Estimates for ideal, clean interfaces

## Cu3Au-type HfIr3 (100) deposited on face-centered cubic Al (100)
ML-estimated r²SCAN+rVV10 results
ideal work of separation: 6.87 J m⁻²

## hexagonal PtSn (10-11) deposited on hexagonal VB2 (10-12)
ML-estimated r²SCAN+rVV10 results
ideal work of separation: 3.14 J m⁻²

## Fm-3m Al(110) on F-43m NiMnSb(100)
ML-estimated r²SCAN+rVV10 results
ideal work of separation: 3.04 J m⁻²

## cubic PrH2 (111) deposited on rhombohedral NaTmS2 (0001)
ML-estimated r²SCAN+rVV10 results
remark: this method failed a lab check: work of separation
ideal work of separation: 0.85 J m⁻²